Properties predicted by machine learning for materials that may not exist.

At the ML-r²SCAN+rVV10 level, rhombohedral KLuS2(10-14) on top of monoclinic Zn2V2O7(110) (remark: this method failed a lab check) shows a work of separation of 0.82 J/m².